These calculated values have been blurred a little, so none is exact

When the Ge_Si-Mg_Si complex in 4H-SiC is calculated with approximate HSE06, the binding energy (positive if they attract) (Ge_Si(0) + Mg_Si(-1) → Ge_Si–Mg_Si(-1)) is -0.43 eV. We ran approximate HSE06 on the first-neighbour pair formed by one Ta atom in place of a host Hf atom and a vacancy on the Hf sublattice in Hf0.5Zr0.5O2 in hafnia's polar orthorhombic form, with Hf and Zr in alternate (001) planes (remark: the host may rearrange around Ta_Hf–v_Hf(0); v_Hf(0) can rearrange into a lower defect; the host may rearrange around v_Hf(0); v_Hf can rearrange into a lower defect) and found that its neutral binding energy is 3.72 eV. We ran approximate HSE06 on one Ca atom in place of a host Y atom in the first coordination shell of the V_Y defect in bixbyite Y2O3 (remark: the host may rearrange around Ca_Y–v_Y(0); the host may rearrange around v_Y(+1)) and found that its binding energy (positive if they attract) (Ca_Y(-1) + v_Y(+1) → Ca_Y–v_Y(0)) is 0.62 eV. When a complex of an Y_Ge substitution and an O vacancy in quartz-type GeO2 is calculated with approximate HSE06 (remark: the host may rearrange around Y_Ge–v_O(-1); Y_Ge can rearrange into a lower defect), the pair binding energy at total charge -1 is -0.16 eV.